{"compound": "interface between amorphous Ga₀.₆Y₀.₄O₁.₅ and Si", "method": "ML-r2SCAN with hybrid band edges", "remark": "a learned potential made the glass; this method failed a lab check", "CBO (Ga₀.₆Y₀.₄O₁.₅ relative to Si) [eV]": 0.45}
{"compound": "ScCo on InAlAs2(001)", "method": "ML-DFT (r2SCAN)", "interfacial energy [J m⁻²]": -0.03}
{"compound": "Ta₆CrPt₃RhN₅", "space_group": "P2₁/m", "method": "ML-DFT (r2SCAN)", "estimated bandgap energy [eV]": 0.00}
{"compound": "Pd(100) (Fm-3m)/ZnGeO₃(0001) (R-3) interface", "method": "ML-r2SCAN+rVV10 with HSE06 band edges", "remark": "this method failed a lab check", "n-type barrier height [eV]": 1.45}
{"compound": "Al₂SiTe₂", "space_group": "P2₁/m", "system": "neutral vacancy on the tellurium sublattice (VTe), Te-rich", "method": "ML-r2SCAN+rVV10", "E_form [eV]": 2.81}
{"compound": "CuZn₂FeS₄ (copper zinc iron sulfide)", "space_group": "I-42m", "system": "(001) slab", "method": "ML-DFT (r2SCAN)", "ionization potential [eV]": 5.48}
{"compound": "BiLaCrO6", "space_group": "Imm2", "method": "ML-r2SCAN, quasi-harmonic to first order", "direction-averaged linear expansion coefficient αL(300 K) computed with the r2SCAN functional [ppm/°C]": 9.7}
{"compound": "film of ReSi on GaSb(110)", "method": "ML-DFT (r2SCAN)", "interfacial energy [J m⁻²]": 1.44}
{"compound": "CuZn(110) on top of rutile-structured SnO₂(100)", "method": "ML-r2SCAN+rVV10 with HSE06 band edges", "n-type barrier height [eV]": -0.40}
{"compound": "Pnnm FeSe2(001) on Fm-3m NaBr(110)", "method": "ML-r2SCAN+rVV10", "remark": "this method failed a lab check", "interfacial work of separation [J m⁻²]": 0.45}
{"compound": "P63/m Nb3Te4(11-20) on P-3m1 CaMg2As2(0001)", "method": "ML-r2SCAN+rVV10", "remark": "this method failed a lab check", "interfacial work of separation [J m⁻²]": 0.53}
{"compound": "Ca₈Al₁₀O₅(BO₃)₁₂", "space_group": "P-1", "system": "magnesium-for-aluminum substitution (MgAl)", "method": "ML-hybrid DFT (HSE06)", "remark": "further charges may be stable", "(1−/0) level relative to the valence band maximum [eV]": 1.03}
{"compound": "monolayer SnS2 on NbSe2", "method": "ML-r2SCAN+rVV10", "ideal work of separation (unrelaxed) [J m⁻²]": 0.24}
{"compound": "BaCaGaF₇ (barium calcium gallium fluoride)", "space_group": "P2/c", "method": "ML-DFT (r2SCAN)", "directionally averaged lattice thermal conductivity κl at room temperature for a monoisotopic composition (Peierls–Boltzmann equation, r2SCAN) [W/(m K)]": 1.30}
{"compound": "NaSbO₃/LaₓBi₁₋ₓGaO₃ (x = 0.5) interface on a (001) Ba₀.₅Sr₀.₅TiO₃ substrate", "method": "an ML model of a dielectric-dependent hybrid+SOC", "remark": "this method failed a lab check", "VBO (NaSbO₃ relative to La₀.₅Bi₀.₅GaO₃) [eV]": -1.32}
{"compound": "Y₂VO₅ (yttrium vanadium oxide)", "space_group": "C2/c", "method": "ML-r2SCAN+U", "effective hole mass [m_0]": 10.9}
{"compound": "Pa₂ZnRe₉C₈ (protactinium zinc rhenium carbide)", "space_group": "P4₂/mmc", "method": "ML-DFT (r2SCAN)", "formation energy from the elements [eV/atom]": -0.11}
{"compound": "intermetallic SrMg₅Cu₂", "space_group": "Immm", "method": "ML-DFT (r2SCAN)", "bulk modulus [GPa]": 41.4}
{"compound": "Os(0001) on top of ZrO₂(001) (baddeleyite type)", "method": "ML-r2SCAN+rVV10 with HSE06 band edges", "n-type barrier height [eV]": 1.71}
{"compound": "film of PtGe on ZnS(001)", "method": "ML-DFT (r2SCAN)", "interfacial energy [J m⁻²]": 1.17}
{"compound": "a-SiO₂/a-HfO₂ (oxide layer: 50% Ca + 50% V)", "method": "ML-DFT (r2SCAN)", "remark": "a learned potential made the glass; this method failed a lab check; the HfO2 is largely crystalline", "ΔVT [V]": -0.462}
{"compound": "amorphous Al₂₃Hf₉.₇Si₄.₅O₆₂.₈", "method": "ML-r2SCAN+rVV10", "remark": "a learned potential made the glass", "energy of formation from the elements [eV/atom]": -3.32}
{"compound": "intermetallic Ce₂RuZn₄", "space_group": "P4/nmm", "method": "ML-DFT (r2SCAN)", "estimated bandgap energy [eV]": 0.00}
{"compound": "CdS₁₋ₓSeₓ (x = 0.4375)/InₓGa₁₋ₓP (x = 0.9375) interface on a (110) CdSe substrate", "method": "ML-HSE06+SOC", "remark": "this method failed a lab check", "VBO (CdS₀.₅₆₂₅Se₀.₄₃₇₅ relative to In₀.₉₃₇₅Ga₀.₀₆₂₅P) [eV]": -0.70}